Output of a DFT surrogate for materials that may not exist (not simulated directly)

an ML model of the study of a defect (r²SCAN, against HSE06's band edges) run on InAl3N4 (space group Cm), interstitial Cu (remark: further charges may be stable) finished: defect formation energy at mid-gap under the most favorable growth conditions = 3.4 eV
ML-DFT-r2SCAN run on V6NiGe (space group Pm-3, cubic), (312) slab finished: E_vac − EF = 4.0 eV
ML-DFT-r2SCAN run on In impurity in Co at T = 400 K finished: GB segregation free energy = -0.7 eV
ML-DFT-r2SCAN run on La6Mg3Si3H28 (space group Pmn21) finished: effective hole mass = 2.2 m0